Please note that all values here are machine-learned estimates of the indicated method's results, not actual calculations or measurements. Some random noise has been added.

In estimated r2SCAN+rVV10, the separation energy per unit area (after relaxation, impurity kept on the side that minimizes the energy) associated with Au(001)/scheelite-type LiYF4(112) with 9.9 atoms/nm² of C between film and substrate (remark: this method failed a lab check: a work of adhesion's change between two substrates) is 0.4 J/m2.
In estimated HSE06, the total binding energy (fully separated minus clustered, neutral charge states throughout) associated with a single Al3CV defect in germanium is 1.65 eV.
The value we adopt for the estimated HSE06 vacancy-dopant cluster binding energy (amount by which the neutral cluster lies below all its isolated neutral parts) of a dopant-vacancy complex of composition InSb2V in Si is about 4.8 eV.
The segregation energy (dopant energy at the best interface site minus that inside the semiconductor) for a single Li interstitial at the amorphous Zr0.9Al0.1O1.95/Si(001) interface (remark: an idealized interface; a learned potential made the glass), according to estimated r2SCAN, is -1.9 eV.
Our estimated HSE06 estimate of the defect-pair binding energy for interstitial Mn and a single In atom replacing Si side by side in SiGe (F-43m) (remark: all defects neutral) is 1.15 eV.
Within the estimated r2SCAN approximation, the interfacial segregation energy (energy at the preferred interface site, taking the semiconductor interior as zero) for an interface between Sc (hcp) and SiGe(110) containing substitutional P (remark: an idealized interface) takes the value -2.2 eV.
Property: interstitial trapping energy; system: interstitial C attached to the vacancy-dopant cluster BV in Si (remark: all defects neutral); estimated HSE06 value: about 5.7 eV.
In the case of RuAl(110) on YB2(10-11) (aluminium diboride structure) with H at 4.2 atoms per nm² trapped beneath the film (remark: this method has passed no lab check, and failed one on pairs that react), the relaxed interfacial work of separation from estimated r2SCAN+rVV10 is 3.13 J/m2.
For the binding energy (separated minus paired, all defects neutral) for one vanadium atom in an interstitial position directly beside Sr on the Be sublattice in wurtzite BeO, the estimated HSE06 value is -0.48 eV.
The table lists the estimated r2SCAN segregation energy (final minus initial energy as the dopant leaves the semiconductor interior for the best interface site) for the P-on-Ge substitution sitting between the CaSi film and the Ge(110) surface (remark: an idealized interface) as about -1.4 eV.
